Machine-learning estimates for known or invented materials:

ML-r2SCAN+U run on BaNi(SO4)2 (space group C2/m, No. 12) finished: log-log slope of magnetic moment versus volume = -0.03
ML-r2SCAN run on ScNiAlSi2 (space group P4mm, No. 99) finished: log-log slope of magnetic moment versus volume = 1.68
ML-r2SCAN+U run on K2V(SO4)F3 (space group P-1, No. 2) finished: log-log slope of magnetic moment versus volume = 0.02
ML-r2SCAN+U run on KSrMnMoF8 (space group P-31c, No. 163) finished: log-log slope of magnetic moment versus volume = -0.01
ML-r2SCAN run on Y3NiMn3Si2 (space group P-62m) finished: log-log slope of magnetic moment versus volume = 0.59
ML-r2SCAN run on BaCu(SO4)2 (space group P-1, No. 2) finished: log-log slope of magnetic moment versus volume = 0.03
ML-r2SCAN run on SrMgTiBIr2 (space group P4/mmm, No. 123) finished: log-log slope of magnetic moment versus volume = 2.14
ML-r2SCAN run on LiCoSb (space group P4/nmm, No. 129) finished: log-log slope of magnetic moment versus volume = 1.66